## CdIn4P4S (space group R3m)
ML-r2SCAN+rVV10 and r2SCAN results
hole polaron binding: 17.7 meV

## CsLaS2 (space group R-3m)
ML-r2SCAN+rVV10 and r2SCAN results
hole polaron binding: 104 meV

## ZnSe2O5 (space group Pbcn)
ML-r²SCAN results
hole polaron binding: 196 meV

## CsIn7S9 (space group Pmmn)
ML-r2SCAN+rVV10 and r2SCAN results
hole polaron binding: 71 meV

## Sr2CdP2 (space group Cmc21)
ML-r2SCAN+rVV10 and r2SCAN results
hole polaron binding: 29 meV

## Mg4GeSe6 (space group Cc)
ML-r2SCAN+rVV10 and r2SCAN results
hole polaron binding: 60 meV

## LiSnP (space group F-43m)
ML-r²SCAN results
hole polaron binding: 11.4 meV

## Li2Be3Cu4Ge3Te12 (space group P21)
ML-r2SCAN+rVV10 and r2SCAN results
hole polaron binding: 5.6 meV

## La2O2(SO4) (space group I41/acd)
ML-r²SCAN results
hole polaron binding: 324 meV

## Ga2S3 (space group Imm2)
ML-r2SCAN+rVV10 and r2SCAN results
hole polaron binding: 66 meV

## La3AgGeTe7 (space group P63)
ML-r2SCAN+rVV10 and r2SCAN results
hole polaron binding: 14.9 meV

## GaBAs2 (space group P-4m2)
ML-r2SCAN+rVV10 and r2SCAN results
hole polaron binding: 2.31 meV

## Mg30SnSe32 (space group Amm2)
ML-r2SCAN+rVV10 and r2SCAN results
hole polaron binding: 80 meV

## Ba5Au10Se4S6 (space group Pmmm)
ML-r2SCAN+rVV10 and r2SCAN results
hole polaron binding: 27.0 meV

## BiTaO4 (space group I41/a)
ML-r²SCAN results
hole polaron binding: 190 meV

## Ti2AlInAg2Te8 (space group I-4)
ML-r2SCAN+rVV10 and r2SCAN results
hole polaron binding: 10.0 meV

## Pr2O2Te (space group I4/mmm)
ML-r²SCAN results
hole polaron binding: 76 meV

## Zn4P2O9 (space group P-3c1)
ML-r²SCAN results
hole polaron binding: 319 meV

## Na3InAs2 (space group Ibam)
ML-r2SCAN+rVV10 and r2SCAN results
hole polaron binding: 32 meV

## Hf15Cr4Sn3O48 (space group C2/m)
ML-r2SCAN+rVV10 and r2SCAN results
hole polaron binding: 286 meV

## Mg3Zn10S13 (space group P-1)
ML-r2SCAN+rVV10 and r2SCAN results
hole polaron binding: 67 meV

## Bi4NbO7Cl3 (space group Pc)
ML-r²SCAN results
hole polaron binding: 181 meV

## PdTa2O7 (space group C2221)
ML-r2SCAN+rVV10 and r2SCAN results
hole polaron binding: 205 meV

## HfTiO4 (space group P2/c)
ML-r²SCAN results
hole polaron binding: 253 meV